# Learned estimates of DFT results (not first-principles results)

When the (100) surface of PH4F (P4/nmm) is calculated with ML-r2SCAN+rVV10, the ionization potential is 6.86 eV.